# Machine-learning estimates for materials that may not exist

Crystal & Symmetry & Case & Method & Result \\
\hline
WS2 & P-6m2 & (11-21) surface, from the bulk band edges & ML-HSE06 & electron affinity 3.9 eV \\
Hf2InGa2Ag3 & #139 & - & ML-r2SCAN & least unscreened plasma energy over polarisations 3.4 eV \\
La9Nb5Ni4 & #123 & - & ML-r2SCAN & unscreened plasma energy of free electrons 2.7 eV \\
Al2Co5SiB2 & #8 & - & ML-r2SCAN & mean interband ε2 from 800 to 2500 nm 27 \\